These calculated values have been blurred a little, so none is exact.

In approximate r²SCAN, the E_mig within the (0 0 1) plane associated with diffusion of Al-site Mg via Al vacancies in rhombohedral Al₂O₃ (No. 167, corundum, q = -4) (remark: 1 of the search's elastic bands or relaxations gave no result, which could hide a lower path; The guest and the vacancy have formal charges of one sign, so they may repel, and be kept together only by the definition) is 2.80 eV.
Applied to the Cu(Ca) alloy at 550 K, approximate r²SCAN gives the free energy of grain boundary segregation as about -1.3 eV.
For the Bi₂Te₂Se/antimonene vdW heterojunction (remark: unreliable, as it has next to no gap), approximate r²SCAN+rVV10 with HSE06 band edges gives the conduction band step from antimonene to Bi₂Te₂Se as about -2.0 eV.
If you need the charge-state transition level (0/-) referenced to the VBM for an O vacancy defect next to a F-for-O substitution in θ-Al₂O₃, approximate HSE gives 5.8 eV.
Applied to an orthorhombic ScGe₂(010) contact to orthorhombic BaCu₂S₂(001) (remark: this method failed a lab check: a barrier's change between two metals on one substrate), approximate r²SCAN+rVV10 with HSE06 band edges gives the barrier height Φ_Bn as 0.67 eV.
